Surrogate-model predictions

Within estimated HSE06, As occupying one Ga site with the F-on-As substitution as its nearest neighbour in cubic GaAs is found to have a charge-neutral pair binding energy of 2.06 eV. Within ML-r2SCAN, Pd in interstitial configuration carrying total charge +2 in LaAlO3 (R-3c) (rhombohedral) is found to have an activation energy for migration of 2.19 eV. The Cd_Ge-Si_Ge pair in germanium was studied in ML-predicted HSE06, where its stabilization energy of the pair in Cd_Ge(-2) + Si_Ge(0) → Cd_Ge–Si_Ge(-2) equals -0.01 eV. Within estimated HSE06, the C_Si substitutional defect as a nearest neighbour of substitutional Cl on the Si site in diamond cubic Si (Fd-3m) is found to have a complex binding energy with E_F at the conduction band's bottom of 1.3 eV. Migration of interstitial Ru in Y3Al5O12 (Ia-3d) (garnet, charge +4) was studied in ML-r2SCAN, where its migration enthalpy equals 1.59 eV. Within ML-predicted HSE06, substitutional Mo on the Ga sublattice beside Li on the Ga site in beta-Ga2O3 is found to have a binding energy (positive if they attract) (Li_Ga(-2) + Mo_Ga(+2) → Li_Ga–Mo_Ga(0)) of 1.9 eV. Cu interstitial [+2] in SiC (F-43m) (3C) was studied in ML-predicted r2SCAN, where its migration energy equals 1.95 eV. The nearest-neighbour pair of the H interstitial and C substituting for Ge in zinc-blende SiGe (F-43m) (an ordered alloy) was studied in ML-predicted HSE06 (remark: shallow levels aren't counted), where its (0/-1) level measured from the valence band maximum equals 0.58 eV. The In_Ge–V_Ge complex in the -5 charge state in rutile GeO2 was studied in ML-estimated r2SCAN, where its hopping barrier for long-range diffusion equals 2.45 eV. Within ML-estimated HSE06, the Cu_Hf-Mg_Hf pair in monoclinic HfO2 (P21/c) is found to have a binding energy of the complex formed via Cu_Hf(0) + Mg_Hf(0) → Cu_Hf–Mg_Hf(0) of 1.1 eV. Within surrogate HSE06, interstitially diffusing Ta [+3] in ZnTe (F-43m) (zinc-blende) is found to have a migration barrier of 1.31 eV. Within ML-predicted HSE06, one C atom in place of a host N atom directly beside substitutional Ta on the Si site in orthorhombic Si2N2O is found to have a fixed-charge binding energy for C_N(-1) + Ta_Si(0) → C_N–Ta_Si(-1) of 0.19 eV. Within ML-estimated HSE06, a complex of the B_In substitutional defect and a single H interstitial at nearest-neighbour separation in CuAu-I ordered InGaAs2 (P-4m2) (an ordered alloy) is found to have an equilibrium binding energy at the valence band's top of 0.58 eV. Within surrogate HSE06, yttrium in place of one carbon atom beside arsenic at a carbon site in C (Fd-3m) (remark: shallow levels aren't counted) is found to have a ε(+1/0) above the valence band maximum of 2.25 eV. Within ML-predicted HSE06, C on the O site beside Br substituting for O in hexagonal La2O3 (P-3m1) (remark: shallow levels aren't counted) is found to have a +3/+1 ionization level above the VBM of 2.85 eV. The nearest-neighbour pair of substitutional Ga on the Be site and B at a site normally held by Be in wurtzite BeO (P63mc) was studied in ML-predicted HSE06, where its binding energy evaluated at the conduction band's bottom equals -1.48 eV. Within surrogate HSE06, C on the O site paired with an extra, interstitial Li atom in bixbyite In2O3 is found to have a binding energy (positive if they attract) (between neutral defects) of 0.14 eV. A nearest-neighbor pair of a Ni interstitial and substitutional Se on the S sublattice in zinc-blende ZnS (F-43m) was studied in estimated HSE06 (remark: shallow levels aren't counted), where its ε(+1/0) above the valence band maximum equals 1.42 eV. Within surrogate HSE06, S interstitial in charge state +1 in bulk 2H-WSe2 is found to have a migration enthalpy of 1.02 eV. Within ML-estimated HSE06, Si on the Ti sublattice next to the Mg-on-Ti substitution in antiferrodistortive SrTiO3 (remark: shallow levels aren't counted) is found to have a location of ε(0/-2) above the valence band edge of 0.83 eV. Mn atom at an interstitial site, q = +3 in rhombohedral YOF was studied in ML-estimated r2SCAN, where its migration barrier equals 1.99 eV. Substitutional As on the O sublattice diffusing with a O vacancy with charge +1 in ZrO2 (P21/c) (monoclinic) was studied in surrogate r2SCAN, where its hopping barrier for long-range diffusion equals 2.6 eV. The first-neighbour pair formed by Ca occupying one Hf site and Ti occupying one Hf site in HfZrO4 (Pc) (an ordered alloy) was studied in surrogate HSE06, where its charge-neutral pair binding energy equals 0.47 eV. Within ML-predicted HSE06, the Cd_Cu-Hf_Cu pair in Cu2O (Pn-3m) is found to have a pair binding energy at total charge +2 of -0.19 eV. A nearest-neighbor pair of interstitial H and substitutional Fe on the Al sublattice in α-Al2O3 was studied in estimated HSE06, where its stabilization energy of the pair in Fe_Al(-1) + H_i(-1) → Fe_Al–H_i(-2) equals 0.37 eV. Within ML-estimated HSE06, a nearest-neighbor pair of a Na_i interstitial and a vacant Si site in alpha-quartz SiO2 (P3221) (remark: shallow levels aren't counted) is found to have a -2/-3 charge-state transition energy above the VBM of 4.96 eV. Within ML-predicted HSE06, Si on Ga's site next to interstitial Mn in wurtzite GaN is found to have a fixed-charge binding energy (q = +1) of 0.14 eV. Cl substituting for O next to a Hf atom occupying a Mg site in MgO (Fm-3m) was studied in ML-predicted HSE06, where its binding energy of the complex formed via Cl_O(+1) + Hf_Mg(+1) → Cl_O–Hf_Mg(+2) equals -0.44 eV. Within ML-HSE06, In on Ga's site next to a vacancy of P in zinc-blende GaP (F-43m) is found to have an energy lowering upon pairing, In_Ga(0) + v_P(-2) → In_Ga–v_P(-2) of 0.73 eV. A complex of Lu on the Ca site and P replacing a F atom in fluorite CaF2 was studied in ML-HSE06, where its reaction energy gain for Lu_Ca(+1) + P_F(-2) → Lu_Ca–P_F(-1) equals 1.85 eV. Within ML-r2SCAN, Fe on interstitial sites in charge state +3 in SnO (P4/nmm) (tetragonal) is found to have a migration barrier of 0.75 eV. Cl at a site normally held by O adjacent to one Lu atom in place of a host Zn atom in wurtzite ZnO was studied in ML-estimated HSE06, where its binding energy (positive if they attract) (between neutral defects) equals -0.73 eV.